Machine-learning estimates, not calculations

YCo₅ (101̄0)/WC (101̄0)
functional: ML-predicted r2SCAN+rVV10
work of separation W_sep: 4.18 J/m²

V₂AlC (101̄0)/MgSb₂O₆ (101)
functional: ML-predicted r2SCAN+rVV10
remark: this method failed a lab check: work of separation
work of separation W_sep: 2.06 J/m²

Pbcn W2C(101) on Pnma MoGe2(001)
functional: ML-predicted r2SCAN+rVV10
work of separation W_sep: 4.57 J/m²

NbAs (001)/ThO₂ (111)
functional: ML-predicted r2SCAN+rVV10
remark: this method failed a lab check: work of separation
work of separation W_sep: 2.12 J/m²

Ru₂Si (100)/TiSi (001)
functional: ML-predicted r2SCAN+rVV10
work of separation W_sep: 4.52 J/m²

Fe (110) in contact with W₂C (111) (ζ-Fe2N structure)
functional: ML-predicted r2SCAN+rVV10
remark: this method has passed no lab check, and failed one on pairs that react
work of separation W_sep: 4.2 J/m²

WS₂ (0001)/CaMg₂As₂ (101̄1)
functional: ML-predicted r2SCAN+rVV10
work of separation W_sep: 0.37 J/m²

Nb (100)/Pb₃O₄ (100)
functional: ML-predicted r2SCAN+rVV10
remark: this method failed a lab check: work of separation
work of separation W_sep: 3.97 J/m²

BaAg₂ (011)/Mo₅Ge₃ (101)
functional: ML-predicted r2SCAN+rVV10
work of separation W_sep: 1.76 J/m²

PtSb (101̄1)/MoB (001)
functional: ML-predicted r2SCAN+rVV10
work of separation W_sep: 2.67 J/m²

I4/m Nb4N5(100) on P-31m InSiTe3(0001)
functional: ML-predicted r2SCAN+rVV10
remark: this method failed a lab check: work of separation
work of separation W_sep: 1.18 J/m²

P63/mmc Re(10-11) on F-43m AlAs(110)
functional: ML-predicted r2SCAN+rVV10
remark: this method failed a lab check: work of separation
work of separation W_sep: 2.97 J/m²

BaMoO₃ (100)/NbRuSb (100)
functional: ML-predicted r2SCAN+rVV10
remark: this method failed a lab check: work of separation
work of separation W_sep: 1.66 J/m²

Pbcn CaNb2O6(100) on I41/amd TiO2(101)
functional: ML-predicted r2SCAN+rVV10
work of separation W_sep: 0.7 J/m²

NbIr (101)/PtSi (100)
functional: ML-predicted r2SCAN+rVV10
work of separation W_sep: 3.84 J/m²

Ni₃Si (110)/ZrC (100)
functional: ML-predicted r2SCAN+rVV10
work of separation W_sep: 4.22 J/m²

P63/mmc Ru(10-10) on P6/mmm NdGa2(10-11)
functional: ML-predicted r2SCAN+rVV10
work of separation W_sep: 4.02 J/m²

Fm-3m NdSe(100) on P63mc AlN(10-10)
functional: ML-predicted r2SCAN+rVV10
remark: this method failed a lab check: work of separation
work of separation W_sep: 1.34 J/m²

TiB₂ (101̄1)/MnF₂ (100)
functional: ML-predicted r2SCAN+rVV10
remark: this method failed a lab check: work of separation
work of separation W_sep: 1.26 J/m²

ScGe (010)/Ti₂AlN (0001)
functional: ML-predicted r2SCAN+rVV10
work of separation W_sep: 3.08 J/m²

Pm-3m Cu3Au(110) on Pnma Sb2S3(101)
functional: ML-predicted r2SCAN+rVV10
remark: this method failed a lab check: work of separation
work of separation W_sep: 1.37 J/m²

P6/mmm VB2(10-12) on Fm-3m NdSe(100)
functional: ML-predicted r2SCAN+rVV10
work of separation W_sep: 2.36 J/m²

Rb₂Se (110)/Sb₂Se₃ (100)
functional: ML-predicted r2SCAN+rVV10
work of separation W_sep: 0.44 J/m²

Fe (100)/LuNiSb (100)
functional: ML-predicted r2SCAN+rVV10
remark: this method failed a lab check: work of separation
work of separation W_sep: 2.66 J/m²